Properties predicted by machine learning for materials that may not exist (not simulated directly).

With ML-r2SCAN meta-GGA, we obtain for Ru2Rh5Pt5 (space group C2/m, monoclinic) a plasma frequency of 4.9 eV.
With ML-HSE06 hybrid DFT, we obtain for SrBO2(OH) (space group P21/c) an electronic permittivity of 2.6.
Calculations on substitutional N on the Se site in ordered Mg0.25Zn0.75Se (space group I-42m, tetragonal) with ML-HSE06 hybrid DFT (remark: further charges may be stable) yield a transition level above valence band (0/-1) of 0.2 eV.
With ML-r2SCAN+rVV10, we obtain for Fm-3m Ag(111) on Fm-3m BaSe(100) (remark: this method failed a lab check) a work of separation of 0.7 J/m².
With ML-HSE06 hybrid DFT, we obtain for Pb3(SO3)2I2 (space group C2/c, monoclinic) an electronic permittivity of 4.5.
Calculations on C7H10CoN2O11 (space group P-1, triclinic) with ML-r2SCAN+U yield a hole mass of 14 m_e.
With ML-r2SCAN+rVV10, we obtain for ordered CdSe0.75S0.25 (space group I-42m, tetragonal) a bulk modulus of 56 GPa.
Calculations on MgMn12Al7S (space group P1, triclinic) with ML-HSE06 hybrid DFT yield a predicted band gap of 0.0 eV.